Datasheet — Zn0.98Sn1.02N2
ML-estimated ionization energy ........ 6.3 eV